{"compound": "Np2Ru3Si", "space_group": "R-3m", "method": "ML-r2SCAN", "bulk modulus [GPa]": 163}
{"compound": "Pd2In2O7", "space_group": "#12", "method": "ML-r2SCAN", "m*_DOS,h [m_e]": 4.4}